orthorhombic lithium nickel nitride (Li2NiN) in No. 63 / ML-r²SCAN, quasi-harmonic to first order / direction-averaged linear expansion coefficient αL(300 K) computed with the r2SCAN functional 18.4 ppm/K
orthorhombic aluminum copper silver oxide (Al5Cu4Ag2O12) in No. 25 / ML-HSE06 hybrid DFT / estimated bandgap 0.29 eV
AlN–InxGa1−xN (x = 0.3125) heterointerface grown on In0.125Ga0.875N(10−10) / ML-HSE06 with spin–orbit coupling (remark: this method failed a lab check) / conduction-band edge of In0.3125Ga0.6875N above that of AlN -1.58 eV
triclinic scandium gallium iron oxide (Sc3Ga4FeO12) in No. 2 / ML-r2SCAN meta-GGA / ΔHf -2.70 eV atom⁻¹